crystal; symmetry; functional; remark; result
Al₉Sr₂; Cmcm, No. 63; ML-r2SCAN meta-GGA; -; predicted band gap 0.00 eV
Be2GaO2N; P3m1; ML-r2SCAN meta-GGA; -; shear modulus 147 GPa
CsAu(110) [Pm3̄m] on a CaO₂(001) [I4/mmm] substrate; -; ML-r²SCAN+rVV10 with HSE06 band edges; -; valence band discontinuity ΔEv (positive if higher in CsAu) 2.61 eV
AuIn₂(111)/1L-GaS junction; -; ML-r²SCAN+rVV10 with HSE06 band edges; this method failed a lab check; barrier height ΦBn 0.60 eV
K₂H₂P₂O₆·H₂O; P2₁/c, No. 14; ML-r2SCAN meta-GGA; without LO-TO splitting; highest-frequency Γ mode without LO–TO splitting 3214 cm⁻¹
LiNb3O5F6; C2/c; ML-r2SCAN meta-GGA; -; shear modulus 36.0 GPa
NbIr₃ deposited on AlN(0001̄); -; ML-r²SCAN with HSE06 band edges; this method failed a lab check; barrier height ΦBn 2.42 eV
amorphous SiO2/HfO2 with an oxide layer of 50% Ho and 50% Sc; -; ML-r2SCAN meta-GGA; "a learned potential made the glass; this method failed a lab check; the HfO2 is largely crystalline"; ΔVth -0.247 V